Approximate values from a learned model for possibly hypothetical materials (not first-principles results).

ML-r²SCAN predicts that Li3Bi2PuTe6 (C2) has an energy separation to the next conduction band of the same spin of 0.01 eV.